Source of all values: a machine-learned model estimating the named method's output, not calculations or measurements. Some random noise has been added.

Our ML-estimated HSE06 estimate of the binding energy (energy released when two neutral defects form a neutral pair) for MoSe2 monolayer containing an extra Cu atom on the monolayer and one Hf atom adsorbed on the sheet as nearest neighbours is 2.24 eV.
What does ML-estimated HSE06 give for the binding energy (positive if they attract) (between neutral defects) of a defect pair of Si on the O site and Te on the O site in o-hafnia (Pca21)? about 0.3 eV.
Turning to a lithium–calcium defect pair (Li_B–Ca_B) in c-boron nitride, the ML-estimated HSE06 pair binding energy (> 0 is attractive) for neutral defects amounts to about 0.6 eV.
The ML-estimated HSE06 data give the E_bind (> 0 is attractive) for neutral defects for F_O-Oᵢ in ordered Hf₀.₅Zr₀.₅O₂ (Pc, atomically ordered alloy) as about 3.7 eV.
The entry for a defect pair of an interstitial iron atom and an interstitial lithium atom in C-type scandium oxide records the ML-estimated HSE06 binding energy of the complex (neutral defects, > 0 is attractive) as 0.4 eV.
